Surrogate-model predictions

We ran ML-estimated r2SCAN+rVV10 on tetragonal SrTiN₂(001) covered by cubic Si(110) and found that its ideal work of separation is 0.8 J m-2. When hexagonal La(0001) covered by hexagonal Pm(0001) is calculated with ML-estimated r2SCAN+rVV10, the ideal work of separation is 2 J m-2. When cubic GaN(110) covered by tetragonal InGaSb₂(100) [zincblende (110)] is calculated with ML-estimated r2SCAN+rVV10, the ideal work of separation is 1.1 J m-2. When Bi(0001) on PtCoO2(01−12) (delafossite structure) is calculated with ML-estimated r2SCAN+rVV10 (remark: this method has passed no lab check, and failed one on pairs that react), the ideal work of separation is 0.9 J m-2. When tetragonal BaTiO₃(100) covered by tetragonal TiH₂(112) is calculated with ML-estimated r2SCAN+rVV10 (remark: this method failed a lab check: work of separation), the ideal work of separation is 2.1 J m-2. When tetragonal ZnGeAs₂(110) covered by cubic KTaO₃(110) is calculated with ML-estimated r2SCAN+rVV10, the ideal work of separation is 1 J m-2. When tetragonal Y₂BiO₂(001) covered by hexagonal Hf₅Si₃(10-10) is calculated with ML-estimated r2SCAN+rVV10, the ideal work of separation is 2.7 J m-2. When hexagonal Ni₃N(10-11) covered by orthorhombic Cu₂GeTe₃(121) is calculated with ML-estimated r2SCAN+rVV10, the ideal work of separation is 2.9 J m-2. We ran ML-estimated r2SCAN+rVV10 on cubic ZnS(110) covered by hexagonal Ti(10-10) (remark: this method failed a lab check: work of separation) and found that its ideal work of separation is 2.6 J m-2. When Pm-3m ZrRh3(110) on Pm-3m ScAl3(100) is calculated with ML-estimated r2SCAN+rVV10, the ideal work of separation is 5.2 J m-2. We ran ML-estimated r2SCAN+rVV10 on hexagonal PdTe(10-10) covered by TiSi₂(001) (Cmcm) and found that its ideal work of separation is 1.8 J m-2. When tetragonal Ta₂Ni(110) covered by cubic NiSi₂(111) is calculated with ML-estimated r2SCAN+rVV10, the ideal work of separation is 4.5 J m-2.